Approximate values from a learned model:

At the ML-r2SCAN level, rhombohedral Al$_3$WZr$_2$ [R$\bar{3}$m] shows a cohesion energy of 5.47 eV per atom.

According to ML-r2SCAN, hexagonal AgZr$_5$As$_3$ [P6$_3$/mcm] has a cohesion energy of 5.38 eV per atom.

According to ML-r2SCAN, orthorhombic TlYCaS$_4$ [Imma] has a cohesion energy of 4.43 eV per atom.

According to ML-r2SCAN, monoclinic ordered Ba$_{0.5}$Ca$_{0.5}$ZnO$_2$ [P2$_1$/m] has a cohesion energy of 4.59 eV per atom.

At the ML-r2SCAN level, tetragonal InAgTeF$_2$ [P4/mmm] shows a cohesion energy of 3.20 eV per atom.

At the ML-r2SCAN+rVV10 level, rhombohedral GaMg$_6$Rb$_{12}$ [R$\bar{3}$] shows a cohesion energy of 1.67 eV per atom.

According to ML-r2SCAN, tetragonal DyTePtGe$_2$ [P4/nmm] has a cohesion energy of 4.79 eV per atom.

At the ML-r2SCAN level, hexagonal RhCu$_4$Fe$_2$Ti$_2$Ba$_{15}$ [P6/mmm] shows a cohesion energy of 2.86 eV per atom.

According to ML-r2SCAN+rVV10, monoclinic C$_5$H$_5$N$_3$O$_4$ [P2$_1$/c] has a cohesion energy of 4.76 eV per atom.

At the ML-r2SCAN+rVV10 level, trigonal GaRbAsH [P3m1] shows a cohesion energy of 2.78 eV per atom.

According to ML-r2SCAN, tetragonal ZnAu$_6$Mn [I4/mmm] has a cohesion energy of 3.31 eV per atom.

At the ML-r2SCAN+rVV10 level, monoclinic C$_{10}$H$_{13}$Cl$_3$N$_4$Ni [Cc] shows a cohesion energy of 4.60 eV per atom.